Rough figures, taken from calculations and perturbed at random

At the approximate HSE06 level, a P-on-Si substitution adjacent to a P-on-Si substitution in alpha-quartz silica (No. 154) (remark: the host may rearrange around P_Si–P_Si(0)) shows a transition level above valence band (+2/0) of 3.85 eV.
According to approximate HSE06, Ca on Ga's site next to N on O's site in beta-Ga2O3 (C2/m) (remark: Ca_Ga–N_O(+1) has rearranged away from the named sites; the host may rearrange around Ca_Ga–N_O(+1)) has a transition level above valence band (+1/-1) of 2.39 eV.
According to approximate HSE06, a Zn-on-In substitution adjacent to a N-on-O substitution in bixbyite indium oxide has a transition level above valence band (+1/-1) of 2.22 eV.
At the approximate HSE06 level, a substitutional O atom adjacent to a substitutional B atom in diamond (carbon) shows a transition level above valence band (+1/0) of 0.91 eV.
According to approximate HSE06, Hf on Al's site next to Si on Al's site in theta-Al2O3 (C2/m) has a transition level above valence band (+2/0) of 4.28 eV.
At the approximate HSE06 level, a Hf-on-La substitution adjacent to a F-on-O substitution in hexagonal lanthanum oxide shows a transition level above valence band (-1/-2) of 6.11 eV.
According to approximate HSE06, N on O's site next to a vacancy of In in InGaZnO4 (P2/m) (an ordered alloy) has a transition level above valence band (0/-3) of 2.51 eV.
According to approximate HSE06, a Mg-on-Zr substitution adjacent to a Cl-on-O substitution in monoclinic zirconia (No. 14) (remark: the host may rearrange around Cl_O–Mg_Zr(+1)) has a transition level above valence band (+3/+1) of 1.05 eV.
At the approximate HSE06 level, a Nb-on-Ti substitution adjacent to an Al-on-Ti substitution in rutile titanium dioxide (remark: sensitive to the host's soft mode) shows a transition level above valence band (+1/0) of 1.18 eV.
According to approximate HSE06, a native O interstitial adjacent to a Si-on-Hf substitution in monoclinic hafnium oxide (No. 14) (remark: some electrons of Si_Hf–O_i(-4) may be the host's own; Si_Hf–O_i(-4) may not be converged) has a transition level above valence band (-2/-4) of 4.83 eV.
According to approximate HSE06, a Ca-on-Al substitution in wurtzite aluminum nitride has a transition level above valence band (+1/0) of 0.38 eV.
According to approximate HSE06, a C-on-N substitution adjacent to an Al-on-Si substitution in beta-silicon nitride has a transition level above valence band (+1/0) of 0.66 eV.
According to approximate HSE06, a Sc-on-Ga substitution adjacent to a Ca-on-Ga substitution in wurtzite gallium nitride (No. 186) has a transition level above valence band (0/-1) of 0.76 eV.
According to approximate HSE06, an In-on-Sn substitution adjacent to an Al-on-Sn substitution in rutile tin dioxide has a transition level above valence band (0/-1) of 0.37 eV.
According to approximate HSE06, a vacancy of Ge next to a vacancy of Ge in diamond-cubic Ge (Fd-3m) has a transition level above valence band (-2/-3) of 0.69 eV.
At the approximate HSE06 level, an O vacancy adjacent to a Mg-on-Al substitution in rhombohedral lanthanum aluminate (No. 167) shows a transition level above valence band (0/-1) of 4.07 eV.
At the approximate HSE06 level, Be on B's site next to Mg on B's site in BN (F-43m) shows a transition level above valence band (-1/-2) of 1.69 eV.
According to approximate HSE06, F on O's site next to interstitial O in HfZrO4 (Pc) (an ordered alloy) (remark: the host may rearrange around F_O–O_i(+1); F_O–O_i(-1) has rearranged away from the named sites) has a transition level above valence band (+1/-1) of 1.86 eV.